Machine-learning estimates, not calculations

Ti$_{3}$AlN(100)/Na$_{2}$Se(111) | surrogate r2SCAN+rVV10 (remark: this method failed a lab check: work of separation) | interfacial work of separation: 0.6 J/m²
NiSb$_{2}$(010)/cubic ZnS(100) | surrogate r2SCAN+rVV10 (remark: this method failed a lab check: work of separation) | interfacial work of separation: 0.49 J/m²
WN(10$\bar{1}$0)/CrB(111) | surrogate r2SCAN+rVV10 | interfacial work of separation: 2.37 J/m²
Pm-3m TiRe(100) on R-3m Ti8C5(0001) | surrogate r2SCAN+rVV10 | interfacial work of separation: 5.75 J/m²
Pa-3 PdSb2(100) on Fm-3m TiC(100) | surrogate r2SCAN+rVV10 | interfacial work of separation: 1.01 J/m²
Cmcm ScGe2(010) on P-6m2 WN(0001) | surrogate r2SCAN+rVV10 | interfacial work of separation: 4.46 J/m²
SiGe(110)/Ba$_{2}$MgWO$_{6}$(100) | surrogate r2SCAN+rVV10 | interfacial work of separation: 1.15 J/m²
Mo$_{5}$Si$_{3}$(100)/Zr$_{3}$GeO$_{8}$(001) | surrogate r2SCAN+rVV10 (remark: this method failed a lab check: work of separation) | interfacial work of separation: 1.56 J/m²
LaNi$_{2}$(110)/SrTl(111) | surrogate r2SCAN+rVV10 | interfacial work of separation: 1.81 J/m²
Ce(001)/TiAl-terminated antiperovskite-structured Ti$_{3}$AlC(111) stack | surrogate r2SCAN+rVV10 (remark: this method has passed no lab check, and failed one on pairs that react) | interfacial work of separation: 2.79 J/m²
R-3m Bi4Se3(0001) on Fdd2 Sr3As4(010) | surrogate r2SCAN+rVV10 (remark: this method failed a lab check: work of separation) | interfacial work of separation: 0.58 J/m²
HfS$_{2}$(0001)/BP(110) | surrogate r2SCAN+rVV10 | interfacial work of separation: 0.28 J/m²